Estimated by a model fitted to DFT

With ML-predicted r2SCAN+rVV10, we obtain for Fm-3m Cu(110) on Cmcm Ta3N5(001) (remark: this method failed a lab check: work of separation) an ideal work of separation of 2.32 J/m2.
With ML-predicted r2SCAN+rVV10, we obtain for Nb3Sn(110) (Pm-3n) on top of CaMoO4(001) (I4_1/a) (remark: this method failed a lab check: work of separation) an ideal work of separation of 2.33 J/m2.